# Predictions of a model fitted to DFT for materials that may not exist (not simulated directly)

Zn$_2$GeTiAs$_4$(001) [I$\bar{4}$], from the bulk band edges
functional: ML-hybrid DFT (HSE06)
E$_{vac}$ − E$_{CBM}$: 4.22 eV

InBS$_3$(010) [Cm], from the bulk band edges
functional: ML-r2SCAN+rVV10
E$_{vac}$ − E$_{CBM}$: 4.48 eV

FeO$_2$(101) [P4$_2$/mnm], from the bulk band edges
functional: ML-hybrid DFT (HSE06)
E$_{vac}$ − E$_{CBM}$: 5.94 eV

BaHfV$_2$S$_8$(0001) [P$\bar{3}$m1], from the bulk band edges
functional: ML-hybrid DFT (HSE06)
E$_{vac}$ − E$_{CBM}$: 3.62 eV